Approximate values: calculated results with some random noise added.

Note that the approximate r2SCAN+rVV10 with HSE06 band edges conduction band offset ΔEc (positive if lower in the substrate) for the trigonal BaMg2Sb2 (0001)/apatite Ca5P3O12F (0001) interface is about -2.20 eV.
Approximate HSE06 + SOC segregation energy relative to the bulk for P in a void of the film (site 1, with 1 Ti, 2 Ge and 4 Si as neighbours) at a contact of amorphous Ti0.50(Si,Ge)0.50 on Si0.5Ge0.5, sample 14: 0.9 eV.
We consider a Σ27(552) grain boundary in W, second form, with F for its roomy atom and H for its tight atom, for which the approximate r2SCAN (Ansatz, on a learned potential's structure, mesh ang: 32) segregation energy per defect is about -0.26 eV.
When P migration by the interstitial mechanism in GaN (P63mc, wurtzite, charge +3) is treated with approximate HSE, the migration energy for two-dimensional diffusion in the (0 0 1) plane is about 1.04 eV.
What does approximate HSE give for the migration barrier along [0 0 1] of interstitial Fe diffusion in zircon-type ZrSiO4 (#141, q = +3, unpaired electrons: 5)? 0.3 eV.
